This document contains no calculations or measurements, only machine-learned estimates of what each named method would give. Some random noise has been added.

Entry for interstitial Al next to interstitial Co in zinc-blende SiGe (F-43m, an ordered alloy): surrogate DFT-HSE06 binding energy (positive if they attract) (between neutral defects) = about 1.4 eV.
The surrogate DFT-HSE06 value of the trap binding energy (last interstitial only, all species neutral, positive if trapped) for diamond cubic Si (Fd-3m) containing an interstitial Pt atom attached to a complex of one vacancy and three Sb on adjoining lattice sites is 2.37 eV.
Surrogate DFT-HSE06 puts the E_bind (positive = bound) for neutral pair from neutral constituents for interstitial Ag next to interstitial Pd in zinc-blende SiGe (F-43m, an ordered alloy) at 1.12 eV.
Surrogate DFT-HSE06 puts the interstitial detachment energy (cost of moving the added interstitial far from the cluster, all species neutral) for the complex formed when an extra Fe atom between lattice sites joins a single Te4V defect in diamond cubic Si at 0.2 eV.
System: the dopant-decorated vacancy BeZn3V in diamond cubic Si (Fd-3m, no. 227); functional: surrogate DFT-HSE06; total binding energy (fully separated minus clustered, neutral charge states throughout): 6.8 eV.
The surrogate DFT-HSE06 value of the E_bind (neutral pair from neutral constituents, energy cost of separating the pair) for Ba on Ge's site next to interstitial Co in diamond-cubic Ge (Fd-3m) is 2.1 eV.
Note that the surrogate DFT-HSE06 association energy (neutral defects, isolated defects minus complex) for a pair made of cadmium at a substitutional site and molybdenum at a substitutional site (Cd$_{\mathrm{Ge}}$–Mo$_{\mathrm{Ge}}$) in diamond-cubic Ge (Fd$\bar{3}$m, cubic) is -0.3 eV.
In the case of a Ga–Ni defect pair (Ga_Ge–Ni_i) in zinc-blende Si0.5Ge0.5 (F-43m, alloy with ordered site occupancy), the binding energy (positive if they attract) (between neutral defects) from surrogate DFT-HSE06 is 1.04 eV.
With surrogate DFT-HSE06, the binding energy of the complex (neutral pair from neutral constituents, isolated defects minus complex) for a Nb substitutional neighboring a Li substitutional in Ge is 2.29 eV.
